ML estimates.

[ML-r2SCAN meta-GGA] La6SnP3S2 in C2/m, no. 12: plasma frequency = 2.73 eV
[ML-r2SCAN+rVV10] amorphous Zr0.88Hf0.12O2 (remark: a learned potential made the glass): modulus of elasticity = 142 GPa